These calculated values have been blurred a little, so none is exact

Crystal	Symmetry	Case	Functional	Remark	Result
diamond	-	P in place of one C atom beside an As atom occupying a C site	approximate HSE06	-	energy lowering upon pairing, As_C(+1) + P_C(+1) → As_C–P_C(+2) -2.57 eV
4H-SiC	-	Ga_Si substitutional defect and an empty C lattice site side by side	approximate HSE06	-	charge-conserving binding energy for Ga_Si(-1) + v_C(0) → Ga_Si–v_C(-1) 0.87 eV
HfZrO4	Pc	nearest-neighbour pair of the Mg-on-Hf substitution and N substituting for O, an ordered alloy	approximate HSE06	the host may rearrange around Mg_Hf–N_O(0)	ε(+2/0) above the valence band maximum 2.39 eV
low quartz (SiO2)	-	complex of Zr on the Si site and an extra, interstitial F atom	approximate HSE06	Zr_Si–F_i(+1) can rearrange into a lower defect; Zr_Si–F_i can rearrange into a lower defect; the host may rearrange around Zr_Si–F_i(+1); F_i(+1) can rearrange into a lower defect; F_i can rearrange into a lower defect	energy lowering upon pairing, Zr_Si(0) + F_i(+1) → Zr_Si–F_i(+1) 0.55 eV
rhombohedral LaAlO3	R-3c	Hf_Al-Hf_Al pair	approximate HSE06	the host may rearrange around Hf_Al–Hf_Al(0); the host may rearrange around Hf_Al–Hf_Al(-1); at or just beyond a band edge in HSE06	location of ε(0/-1) above the valence band edge 5.46 eV
fluorite CaF2	-	Na substituting for Ca paired with an extra, interstitial F atom	approximate HSE06	-	binding energy of the pair in charge state -2 -0.2 eV
ZnTe	-	+1 state of interstitially diffusing Co, zinc-blende, unpaired electrons: 2	approximate HSE06	The search reached its limit of time before it had tried every likely hop, so a lower path is likelier than usual	migration barrier (in all three dimensions) 0.35 eV
rutile SnO2	P42/mnm	Ca at a Sn site	approximate HSE06	-	0/-1 level relative to the VBM 0.92 eV
diamond cubic Si	Fd-3m	nearest-neighbor pair of a chromium interstitial and zinc at a silicon site	approximate HSE06	-	association energy for Zn_Si(-1) + Cr_i(+1) → Zn_Si–Cr_i(0) 1.4 eV
wurtzite GaN	P63mc	Mn_Ga-N_i complex	approximate HSE06	-	binding energy (attraction positive) for Mn_Ga(+1) + N_i(+1) → Mn_Ga–N_i(+2) 0.51 eV
zincite (ZnO)	-	1NN complex of Li occupying one Zn site with a single Al atom replacing Zn	approximate HSE06	Li_Zn probably holds its hole too weakly here	binding energy (positive if they attract) (Al_Zn(+1) + Li_Zn(-1) → Al_Zn–Li_Zn(0)) 0.57 eV
zircon, ZrSiO4	-	1NN complex of substitutional N on the O site with La on the Zr sublattice	approximate HSE06	La_Zr–N_O(+3) may not be converged; the host may rearrange around La_Zr–N_O(+3)	location of ε(+3/+1) above the valence band edge 0.84 eV
tungstenite (WS2)	P63/mmc	tantalum in place of one tungsten atom next to an extra, interstitial hydrogen atom	approximate HSE06	-	binding energy (positive if they attract) (between neutral defects) 2.37 eV
HfO2	Pca21	C on O's site next to Ta on Hf's site	approximate HSE06	some electrons of C_O–Ta_Hf(-5) may be the host's own; C_O–Ta_Hf(-5) may not be converged	transition level above valence band (-3/-5) 6.18 eV
ZB GaAs	-	gallium at an arsenic site paired with a lithium atom at an interstitial site	approximate HSE06	-	binding energy (positive if they attract) (Ga_As(-1) + Li_i(+1) → Ga_As–Li_i(0)) 0.73 eV
wurtzite BeO	-	Be vacancy beside F replacing an O atom	approximate HSE06	-	binding energy of the complex formed via F_O(+1) + v_Be(+1) → F_O–v_Be(+2) -0.03 eV
bixbyite Y2O3	-	mobile interstitial Zn carrying total charge +2	approximate r2SCAN	-	diffusion barrier (in all three dimensions) 0.32 eV
β-Ga2O3	C2/m	Ti at a site normally held by Ga adjacent to substitutional S on the O site	approximate HSE06	-	association energy for S_O(+2) + Ti_Ga(+1) → S_O–Ti_Ga(+3) -0.95 eV
wurtzite AlN	-	nearest-neighbor pair of substitutional Sc on the Al sublattice and O on the N site	approximate HSE06	-	position of the +1/0 level above the VBM 4.64 eV
sphalerite-type CdTe	-	1NN complex of In substituting for Cd with substitutional In on the Cd site	approximate HSE06	-	E_B (neutral) -0.32 eV
beta-Si3N4	-	Hf_Si-Si_N pair	approximate HSE06	Hf_Si–Si_N(+4) may not be converged; Hf_Si–Si_N(+3) may not be converged	distance of the +4/+3 level below the conduction band 5.12 eV
h-BN	P63/mmc	nearest-neighbor pair of a vacant N site and a C_B substitution	approximate HSE06	C_B–v_N can rearrange into a lower defect	E_B (neutral) 2.39 eV
crystalline InGaZnO4, with Ga and Zn ordered in rows	-	Si at a site normally held by Ga paired with interstitial O at nearest-neighbour distance	approximate HSE06	-	+2/+1 level below the conduction band minimum 2.88 eV
bixbyite In2O3	Ia-3	Ga_In-F_i pair	approximate HSE06	Ga_In–F_i can rearrange into a lower defect; F_i can rearrange into a lower defect	binding energy (attraction positive) for Ga_In(0) + F_i(-1) → Ga_In–F_i(-1) -0.06 eV